{"formula": "LiInSnSe4", "sg": "I-4", "xc": "ML-r2SCAN+rVV10", "predicted band gap with spin-orbit coupling [eV]": 1.8}
{"formula": "cubic La3Co4Al4", "sg": "I-43m", "xc": "ML-r2SCAN meta-GGA", "elastic constant (C12) [GPa]": 46}
{"formula": "tetragonal RhCd2", "sg": "P4/mmm", "xc": "ML-r2SCAN+rVV10", "Young's modulus [GPa]": 118}
{"formula": "Sr3Zn4I8Cl6", "sg": "Ibam", "xc": "ML-r2SCAN+rVV10 and r2SCAN", "electron polaron mass [m_e]": 0.8}
{"formula": "Ba4Sb2HI", "sg": "R-3m", "xc": "ML-r2SCAN meta-GGA", "r2SCAN gap without the coupling [eV]": 1.3}
{"formula": "Li2Pd(OH)6·2H2O", "sg": "P21/c", "xc": "ML-HSE06 hybrid DFT", "predicted least direct gap [eV]": 4.1}
{"formula": "tetragonal Mg2Pd4Pt2P", "sg": "I4/mmm", "xc": "ML-r2SCAN meta-GGA", "Young's modulus [GPa]": 109}
{"formula": "orthorhombic MgGa2IrO8", "sg": "Cmmm", "xc": "ML-r2SCAN meta-GGA", "distance to the next conduction band of its spin [eV]": 0.1}
{"formula": "tetragonal Zr2Cu2GeGaP2", "sg": "P-4m2", "xc": "ML-r2SCAN meta-GGA", "transverse sound speed [km/s]": 3.4}
{"formula": "tetragonal YZr2Rh2", "sg": "I4/mmm", "xc": "ML-r2SCAN meta-GGA", "elastic constant (C12) [GPa]": 109}
{"formula": "monoclinic SrNiMoF7", "sg": "P21/c", "xc": "ML-r2SCAN+U", "transverse sound speed [km/s]": 2.4}
{"formula": "ScRu3Co4", "sg": "P2/m", "xc": "ML-r2SCAN meta-GGA", "elastic constant (C12) [GPa]": 148}